Surrogate-model predictions

Q: What does ML-HSE06 give for Ti replacing a Hf atom beside Ni substituting for Hf in monoclinic HfO2?
A: The neutral complex dissociation energy is 0.2 eV.